Crystal, Theory, Remark, Young's modulus [GPa]
As21Sb37Te42 glass (at.%), ML-r2SCAN+rVV10, a learned potential made the glass, 23
Sb13Te52S35 glass (at.%), ML-r2SCAN+rVV10, a learned potential made the glass, 19
(Ta2O5)0.288(SnO2)0.485(Y2O3)0.129(P2O5)0.098 glass, ML-r2SCAN+rVV10, a learned potential made the glass, 96
amorphous Sn71S29 oxide, ML-r2SCAN+rVV10, a learned potential made the glass, 82
(GeO2)0.953(Na2O)0.047 glass, ML-r2SCAN+rVV10, a learned potential made the glass, 48
(MgO)0.89(ZrO2)0.11 glass, ML-r2SCAN+rVV10, a learned potential made the glass, 128
(ZrO2)0.33(SrO)0.25(WO3)0.21(MgO)0.21 glass, ML-r2SCAN+rVV10, a learned potential made the glass, 79
Sr0.58Al0.42O0.895N0.21 glass, ML-r2SCAN+rVV10, a learned potential made the glass, 78
Ti44Bi16S40 glass (at.%), ML-r2SCAN+rVV10, a learned potential made the glass, 76
Ge37As15Te5Se43 glass (at.%), ML-r2SCAN+rVV10, a learned potential made the glass, 26
Al0.5Hf0.33Zr0.17O0.304N0.964 glass, ML-r2SCAN+rVV10, a learned potential made the glass, 176
Ge27Sb26Se47 glass (at.%), ML-r2SCAN+rVV10, a learned potential made the glass, 26
"amorphous SiBMgOxNy (Si:B:Mg = 73:18:9, O:N = 64:36)", ML-r2SCAN+rVV10, a learned potential made the glass, 113
Ge22As40S38 glass (at.%), ML-r2SCAN+rVV10, a learned potential made the glass, 25
amorphous As15Ge13Te59S13, ML-r2SCAN+rVV10, a learned potential made the glass, 19
amorphous Si87Hf7Na6 oxide, ML-r2SCAN+rVV10, a learned potential made the glass, 67
amorphous H40C30Si20O10 at 2.910 g/cm³, ML-r2SCAN+rVV10, a learned potential made the glass, 274
amorphous Fe55Co25P20, ML-r2SCAN meta-GGA, a learned potential made the glass; the modulus is about 15% above a fully relaxed glass's, 154
(Nb2O5)0.796(Y2O3)0.146(BaO)0.058 glass, ML-r2SCAN+rVV10, a learned potential made the glass, 72
Ga14As58Se28 glass (at.%), ML-r2SCAN+rVV10, a learned potential made the glass, 29
(HfO2)0.73(SrO)0.27 glass, ML-r2SCAN+rVV10, a learned potential made the glass, 111
(Y2O3)0.504(PbO)0.496 glass, ML-r2SCAN+rVV10, a learned potential made the glass, 68
amorphous H49Cr22B19O10 at 2.290 g/cm³, ML-r2SCAN+rVV10, a learned potential made the glass, 176
Ge22Si10Sb8Se60 glass (at.%), ML-r2SCAN+rVV10, a learned potential made the glass, 19
amorphous Ti56Zn44 oxide, ML-r2SCAN+rVV10, a learned potential made the glass, 110
(GeO2)0.667(Ga2O3)0.333 glass, ML-r2SCAN+rVV10, a learned potential made the glass, 78
(HfO2)0.84(PbO)0.16 glass, ML-r2SCAN+rVV10, a learned potential made the glass, 118
(HfO2)0.5(SrO)0.31(MgO)0.19 glass, ML-r2SCAN+rVV10, a learned potential made the glass, 101
amorphous Si72B23Sr5 oxide, ML-r2SCAN+rVV10, a learned potential made the glass, 53
Si0.78B0.22O0.344N1.031 glass, ML-r2SCAN+rVV10, a learned potential made the glass, 199
Al16Ge63Si21 glass (at.%), ML-r2SCAN+rVV10, a learned potential made the glass, 93
"Al2O3–La2O3 glass (85 mol% Al2O3, 15 mol% La2O3)", ML-r2SCAN+rVV10, a learned potential made the glass, 130